Hf₂Si/H-terminated diamond(111) interface / ML-r²SCAN with HSE06 band edges (remark: this method failed a lab check) / electron barrier 4.65 eV
CoSn₂/Ge(001) interface / ML-r²SCAN with HSE06 band edges (remark: this method failed a lab check) / electron barrier 0.66 eV
VCoSi/ZnTe(001) interface / ML-r²SCAN with HSE06 band edges (remark: this method failed a lab check) / electron barrier 1.46 eV
Ti₂Ga/β-Ga₂O₃(2̄01) interface / ML-r²SCAN with HSE06 band edges (remark: this method failed a lab check) / electron barrier -0.26 eV
YNi₅/F-terminated diamond(001) interface / ML-r²SCAN with HSE06 band edges (remark: this method failed a lab check) / electron barrier 0.69 eV
TiAl/β-Ga₂O₃(100) interface / ML-r²SCAN with HSE06 band edges (remark: this method failed a lab check) / electron barrier 0.01 eV
Ti₂AlC/InAlP₂(110) interface / ML-r²SCAN with HSE06 band edges (remark: this method failed a lab check) / electron barrier 0.83 eV
ZrGa₂/Si(001) interface / ML-r²SCAN with HSE06 band edges (remark: this method failed a lab check) / electron barrier 0.23 eV
Pd₂Ga/Si(001) interface, with Ge segregation / ML-r²SCAN with HSE06 band edges (remark: this method failed a lab check) / electron barrier 0.59 eV
PdAs2 on Si(001), with segregated S / ML-r²SCAN with HSE06 band edges (remark: this method failed a lab check) / electron barrier 0.49 eV
VSi₂/3C-SiC(110) interface / ML-r²SCAN with HSE06 band edges (remark: this method failed a lab check) / electron barrier 0.51 eV
VN/GaN(101̄0) interface / ML-r²SCAN with HSE06 band edges (remark: this method failed a lab check) / electron barrier 0.95 eV
LaPd₃/AlGaAs₂(001) interface / ML-r²SCAN with HSE06 band edges (remark: this method failed a lab check) / electron barrier 0.88 eV
NbAl3 on O-terminated diamond(110) / ML-r²SCAN with HSE06 band edges (remark: this method failed a lab check) / electron barrier 3.08 eV
VZn₃/GaAs(001) interface / ML-r²SCAN with HSE06 band edges (remark: this method failed a lab check) / electron barrier 0.70 eV
PdGe/AlGaN₂(0001) interface / ML-r²SCAN with HSE06 band edges (remark: this method failed a lab check) / electron barrier 1.96 eV
K on O-terminated diamond(001) / ML-r²SCAN with HSE06 band edges (remark: this method failed a lab check) / electron barrier 3.66 eV
PtSb on c-BN(001) / ML-r²SCAN with HSE06 band edges (remark: this method failed a lab check) / electron barrier 3.36 eV
BaSi/Ge(111) interface / ML-r²SCAN with HSE06 band edges (remark: this method failed a lab check) / electron barrier 0.62 eV
HfNi₂Si₂/c-BN(110) interface / ML-r²SCAN with HSE06 band edges (remark: this method failed a lab check) / electron barrier 2.88 eV
Ru₂B₃/Si(110) interface / ML-r²SCAN with HSE06 band edges (remark: this method failed a lab check) / electron barrier 0.49 eV
TiAl₂/AlAs(001) interface / ML-r²SCAN with HSE06 band edges (remark: this method failed a lab check) / electron barrier 0.69 eV
ScCu/diamond(111) interface / ML-r²SCAN with HSE06 band edges (remark: this method failed a lab check) / electron barrier 4.10 eV
Ag₃Sn/Si(001) interface, with Se segregation / ML-r²SCAN with HSE06 band edges (remark: this method failed a lab check) / electron barrier 0.45 eV
Ni3Sn4 on AlGaAs2(110) / ML-r²SCAN with HSE06 band edges (remark: this method failed a lab check) / electron barrier 0.99 eV
Ni3Sn4 on 4H-SiC(000-1) / ML-r²SCAN with HSE06 band edges (remark: this method failed a lab check) / electron barrier 1.61 eV
ScAs on 4H-SiC(000-1) / ML-r²SCAN with HSE06 band edges (remark: this method failed a lab check) / electron barrier 2.25 eV
NbPtSi/GaSb(001) interface / ML-r²SCAN with HSE06 band edges (remark: this method failed a lab check) / electron barrier 0.45 eV
VH₂/SiGe(001) interface / ML-r²SCAN with HSE06 band edges (remark: this method failed a lab check) / electron barrier 0.62 eV
Au₅Sn/β-Ga₂O₃(100) interface / ML-r²SCAN with HSE06 band edges (remark: this method failed a lab check) / electron barrier 0.61 eV
Sc₃RuC₄/InAs(110) interface / ML-r²SCAN with HSE06 band edges (remark: this method failed a lab check) / electron barrier -0.60 eV
TiPt₈/6H-SiC(0001) interface / ML-r²SCAN with HSE06 band edges (remark: this method failed a lab check) / electron barrier 1.73 eV